Output of a DFT surrogate.

La2Rh4IrSn3 [P-4m2, tetragonal] / ML-r2SCAN / spectral reflectance R(λ) at 650 nm: 54.5 %